| Compound | Space group | Method | Average electron effective mass [m0] |
|---|---|---|---|
| NbSnCrO$_{6}$ | P4$_{2}$nm | ML-r²SCAN | 1.55 |
| AuLi$_{2}$AsO$_{4}$ | Pmn2$_{1}$ | ML-r²SCAN, without spin-orbit coupling, over all directions | 0.54 |
| OsCs$_{5}$O$_{6}$ | C2/m | ML-r²SCAN | 3.1 |
| HgAlCl4 | P-1 | ML-r²SCAN+rVV10 | 1.56 |
| PbNpTl$_{2}$Se$_{4}$ | P2/m | ML-r²SCAN+rVV10 | 5.1 |
| C$_{16}$H$_{9}$ClF$_{3}$As$_{3}$O$_{2}$ | Pc | ML-r²SCAN+rVV10 | 4.8 |
| C$_{6}$H$_{20}$N$_{2}$S$_{6}$ | P2/c | ML-r²SCAN+rVV10 | 2.00 |
| AlYBaS$_{4}$ | P2$_{1}$/m | ML-r²SCAN+rVV10 | 0.66 |
| MoZr$_{2}$Pb$_{3}$O$_{9}$ | Cmmm | ML-r²SCAN+U | 0.86 |
| K2LiUSe4 | P2/m | ML-r²SCAN+rVV10 | 6.7 |
| C22H28Br2N4O2PdS2 | P-1 | ML-r²SCAN+rVV10 | 9.6 |
| B$_{2}$S$_{3}$ | P$\bar{3}$m1 | ML-r²SCAN+rVV10 | 0.49 |
| BaV2O2F8 | P-1 | ML-r²SCAN+rVV10 | 18.8 |
| HoRb$_{2}$Cl$_{2}$F$_{3}$ | P$\bar{1}$ | ML-r²SCAN+rVV10 | 0.53 |
| NiSnF4 | C2/c | ML-r²SCAN+U | 1.55 |
| TiSc$_{3}$K$_{3}$Te$_{8}$ | P6$_{3}$mc | ML-r²SCAN | 1.73 |
| UCe$_{3}$Tl$_{3}$Se$_{8}$ | R$\bar{3}$m | ML-r²SCAN+rVV10 | 10.8 |
| AgCoO3 | R-3 | ML-r²SCAN+U | 2.07 |
| PtBa$_{2}$O$_{4}$ | Pna2$_{1}$ | ML-r²SCAN | 10.1 |
| CuSrLiO$_{2}$ | I4/mmm | ML-r²SCAN | 0.65 |
| Rb$_{3}$GeSe$_{3}$ | C2/c | ML-r²SCAN+rVV10 | 0.78 |
| TlCs$_{5}$I$_{6}$ | C2/m | ML-r²SCAN+rVV10 | 0.91 |
| HfAg$_{2}$BaS$_{4}$ | R3m | ML-r²SCAN+rVV10 | 0.68 |
| FeNb$_{2}$Sr$_{3}$O$_{9}$ | P2$_{1}$ | ML-r²SCAN+U | 1.54 |
| BeMnCaP$_{2}$ | P2$_{1}$/c | ML-r²SCAN | 0.82 |
| RbPrC$_{2}$O$_{6}$ | P$\bar{1}$ | ML-r²SCAN | 1.81 |
| ZnCAsN | I2$_{1}$2$_{1}$2$_{1}$ | ML-r²SCAN | 0.70 |
| SnAg$_{2}$BaS$_{4}$ | Pbcm | ML-r²SCAN | 0.30 |
| ULu$_{2}$Sr$_{3}$O$_{9}$ | P$\bar{3}$m1 | ML-r²SCAN | 29 |
| Sc5Cu2GeRhSe8S4 | P21 | ML-r²SCAN | 1.12 |
| Ba5Bi2O2 | P4/mmm | ML-r²SCAN+rVV10 | 0.261 |
| AgGeTaO$_{5}$ | C2/c | ML-r²SCAN | 0.55 |